ML estimates for possibly hypothetical materials

With ML-r2SCAN+U, we obtain for Ba<sub>3</sub>MnTi<sub>2</sub>O<sub>9</sub> [P-3m1, No. 164] (300 K) an isotopically pure lattice thermal conductivity of 7.1 W/m·K.
With ML-r2SCAN meta-GGA, we obtain for Lu<sub>3</sub>BiO<sub>3</sub> [C2/m, No. 12] (300 K) an isotopically pure lattice thermal conductivity of 1.81 W/m·K.
With ML-r2SCAN meta-GGA, we obtain for Ca<sub>2</sub>Y<sub>2</sub>O<sub>5</sub> [R-3m, No. 166] (temperature: 300) a r2SCAN-BTE orientationally averaged lattice thermal conductivity at room temperature in the isotopically pure limit of 6.6 W/m·K.
Calculations on GeAs2Se3 [P41212] (at 300 K) with ML-r2SCAN meta-GGA yield an isotopically pure lattice thermal conductivity of 1.06 W/m·K.